Estimates from a network trained on simulations:

CeAl4 [Imma, #74], (121) slab by ML-DFT-r2SCAN => surface energy 1.1 J/m²
glassy aluminum silicon yttrium oxynitride (Al0.63Si0.33Y0.04O1.317N0.232) by ML-DFT-r2SCAN (remark: a learned potential made the glass) => formation energy -2.8 eV/atom
antiperovskite K3OI(110) on top of rhombohedral KLaO2(10-14) by ML-r²SCAN+rVV10 (remark: this method failed a lab check) => work of separation 0.4 J/m²
ZnScO [P4/mmm], Zn and Sc on each other's sites, charge: 0 by ML-DFT-r2SCAN => energy to exchange two nearby atoms 3.9 eV
Ti5VC4 [C2/m, #12], neutral titanium-site vacancy, in the titanium-rich limit by ML-DFT-r2SCAN => formation energy 4.2 eV
ZnTe(110) covered by PtTe by ML-r²SCAN with HSE06 band edges (remark: this method failed a lab check) => electron barrier 1.5 eV
BaInGeH [P3m1] by ML-DFT-r2SCAN (remark: without LO-TO splitting) => highest zone-center phonon frequency 1201 cm⁻¹
glassy Si0.96Y0.04Ox by ML-DFT-r2SCAN (remark: a learned potential made the glass) => formation energy -2.9 eV/atom
glassy Se0.38Mo0.33Sb0.29 by ML-r²SCAN with HSE06's shift (remark: a learned potential made the glass; this method failed a lab check) => estimated Tauc gap 1.5 eV
TaCu4Ag5 [R3m] by ML-DFT-r2SCAN => estimated band gap 0.0 eV
Cu2ZnF8 [P4/mcc], Cu and F on each other's sites, charge: 0 by ML-DFT-r2SCAN => energy to exchange two nearby atoms 3.4 eV
melt-quenched amorphous Fe0.58Hf0.25Nb0.17 by ML-DFT-r2SCAN (remark: a learned potential made the glass; the modulus is about 15% above a fully relaxed glass's) => Young's modulus 114 GPa